Output of a DFT surrogate for real and hypothetical materials.

Ca$_{7}$Y in Fm$\bar{3}$m
functional: ML-r2SCAN
heat of formation: 0.06 eV per atom

Tl3GaFe2W6O24 in C2
functional: ML-r²SCAN+U
heat of formation: -1.98 eV per atom

CuSrSe$_{2}$ in P2$_{1}$/c
functional: ML-HSEsol
heat of formation: -1.19 eV per atom

Fe$_{9}$Y$_{2}$La in R$\bar{3}$m
functional: ML-r2SCAN
heat of formation: 0.07 eV per atom

ScHf2N3 in Immm
functional: ML-r2SCAN
heat of formation: -2.06 eV per atom

As in P6$_{2}$22
functional: ML-r²SCAN+rVV10
heat of formation: 0.06 eV per atom

Ga$_{9}$HfSc$_{2}$ in P4/mmm
functional: ML-r2SCAN
heat of formation: -0.46 eV per atom

FeNi$_{2}$Y$_{3}$Sb$_{3}$ in P3m1
functional: ML-r2SCAN
heat of formation: -0.84 eV per atom

Mn$_{12}$Ge$_{5}$ in P$\bar{6}$
functional: ML-r2SCAN
heat of formation: -0.15 eV per atom

Al$_{4}$BaO$_{8}$ in F$\bar{4}$3m
functional: ML-r2SCAN
heat of formation: -2.78 eV per atom

KAlTiO4 in Pnma
functional: ML-HSE06
heat of formation: -2.89 eV per atom

C$_{2}$H$_{7}$N$_{4}$O$_{5}$PZn in P2$_{1}$/c
functional: ML-HSE06
heat of formation: -0.93 eV per atom